Rough figures, taken from calculations and perturbed at random

* monoclinic ZrO2 (P21/c), Ca on Zr's site next to Mg on Zr's site: approximate hybrid DFT (HSE06) (remark: the host may rearrange around Ca_Zr–Mg_Zr(-2)) binding energy (positive if they attract) (Ca_Zr(-2) + Mg_Zr(0) → Ca_Zr–Mg_Zr(-2)) 0.62 eV
* monoclinic hafnia, Lu_Hf-Y_Hf: approximate hybrid DFT (HSE06) (remark: the host may rearrange around Lu_Hf–Y_Hf(+2); the host may rearrange around Y_Hf(+1)) binding energy (positive if they attract) (Fermi level at the host's own trapped hole's level) 1.53 eV
* wurtzite AlN (P63mc), C on N's site next to Ca on Al's site: approximate hybrid DFT (HSE06) binding energy (positive if they attract) (C_N(0) + Ca_Al(0) → C_N–Ca_Al(0)) 1.09 eV
* gallium antimonide-I, Si_Sb-Si_Sb: approximate hybrid DFT (HSE06) binding energy (positive if they attract) (between neutral defects) -0.21 eV